Surrogate-model predictions

At the ML-HSE level, Si on O's site next to Y on Hf's site in HfO2 (Pca21) (remark: shallow levels aren't counted) shows a transition level above valence band (+1/-1) of 3.17 eV.

At the estimated HSE level, the Cl_O–C_i center in monoclinic O2Zr (#14) (remark: shallow levels aren't counted) shows a transition level above valence band (-2/-3) of 5.18 eV.